ML-r2SCAN meta-GGA predicts that Bi in Cu at 900 K has a Gibbs energy of GB segregation of -1.0 eV.

ML-r2SCAN meta-GGA gives a solid solution of strontium in nickel at a temperature of 650 K a Gibbs energy of GB segregation of -2.2 eV.

ML-r2SCAN meta-GGA gives a solid solution of cadmium in nickel at a temperature of 400 K a Gibbs energy of GB segregation of -0.7 eV.

ML-r2SCAN meta-GGA gives a solid solution of technetium in molybdenum at a temperature of 550 K a Gibbs energy of GB segregation of -0.4 eV.

ML-r2SCAN meta-GGA predicts that a solid solution of lead in rhodium at a temperature of 500 K has a Gibbs energy of GB segregation of -0.9 eV.

ML-r2SCAN meta-GGA gives a solid solution of bromine in silver at a temperature of 600 K a Gibbs energy of GB segregation of -0.5 eV.

ML-r2SCAN meta-GGA gives Ge in Co at 750 K a Gibbs energy of GB segregation of -0.3 eV.

ML-r2SCAN meta-GGA predicts that a solid solution of fluorine in iridium at a temperature of 750 K has a Gibbs energy of GB segregation of -1.5 eV.

ML-r2SCAN meta-GGA gives a solid solution of sodium in molybdenum at a temperature of 700 K a Gibbs energy of GB segregation of -1.1 eV.

ML-r2SCAN meta-GGA predicts that a solid solution of chromium in platinum at a temperature of 550 K has a Gibbs energy of GB segregation of 0.1 eV.

ML-r2SCAN meta-GGA gives a solid solution of lithium in copper at a temperature of 400 K a Gibbs energy of GB segregation of -0.3 eV.

ML-r2SCAN meta-GGA predicts that a solid solution of platinum in titanium at a temperature of 600 K has a Gibbs energy of GB segregation of -0.4 eV.

ML-r2SCAN meta-GGA gives Ru dissolved in Co (hcp) at 600 K a Gibbs energy of GB segregation of -0.2 eV.

ML-r2SCAN meta-GGA gives K in Ag at 450 K a Gibbs energy of GB segregation of -0.9 eV.

ML-r2SCAN meta-GGA gives a solid solution of chlorine in silver at a temperature of 600 K a Gibbs energy of GB segregation of -0.5 eV.

ML-r2SCAN meta-GGA predicts that a solid solution of lanthanum in aluminum at a temperature of 500 K has a Gibbs energy of GB segregation of -1.8 eV.

ML-r2SCAN meta-GGA gives Cl in Ag at 450 K a Gibbs energy of GB segregation of -0.5 eV.

ML-r2SCAN meta-GGA predicts that a solid solution of indium in gold at a temperature of 750 K has a Gibbs energy of GB segregation of -0.2 eV.

ML-r2SCAN meta-GGA predicts that a solid solution of scandium in platinum at a temperature of 850 K has a Gibbs energy of GB segregation of -0.1 eV.

ML-r2SCAN meta-GGA gives a solid solution of zirconium in aluminum at a temperature of 400 K a Gibbs energy of GB segregation of -0.5 eV.

ML-r2SCAN meta-GGA gives a solid solution of chromium in cobalt at a temperature of 750 K a Gibbs energy of GB segregation of -0.2 eV.

ML-r2SCAN meta-GGA gives a solid solution of zirconium in cobalt at a temperature of 550 K a Gibbs energy of GB segregation of -1.0 eV.

ML-r2SCAN meta-GGA gives a solid solution of germanium in nickel at a temperature of 900 K a Gibbs energy of GB segregation of -0.4 eV.

ML-r2SCAN meta-GGA predicts that a solid solution of fluorine in aluminum at a temperature of 850 K has a Gibbs energy of GB segregation of -0.7 eV.